Rough figures, taken from calculations and perturbed at random

{"formula": "A-lanthanum oxide", "case": "V_{La}–Y_{La} pair", "xc": "approximate HSE06", "remark": "the host may rearrange around Y_La–v_La(0); the host may rearrange around v_La(0)", "binding energy (positive if they attract) (between neutral defects) [eV]": 0.33}
{"formula": "C54 titanium disilicide", "sg": "Fddd, orthorhombic", "case": "He diffusing interstitially", "xc": "approximate r2SCAN", "migration barrier (in all three dimensions) [eV]": 0.33}
{"formula": "α-quartz silica", "sg": "P3_221, trigonal", "case": "Au diffusing interstitially, singly negative", "xc": "approximate r2SCAN", "migration barrier (along [0 0 1]) [eV]": 0.81}
{"formula": "ordered Hf0.5Zr0.5O2", "sg": "Pc, monoclinic", "case": "V_{O}–Y_{Hf} pair, alloy with ordered site occupancy", "xc": "approximate HSE06", "transition level above valence band (+1/0) [eV]": 3.86}